Surrogate-model predictions (not calculations)

compound, space group, method, result
CuPt2S4, P2/m, ML-r2SCAN, valence-band density-of-states effective mass 1.31 m_0
Si12H10Li2O6, #15, ML-r²SCAN+rVV10 shifted to the HSE06 gap, long-wavelength Δn 0.150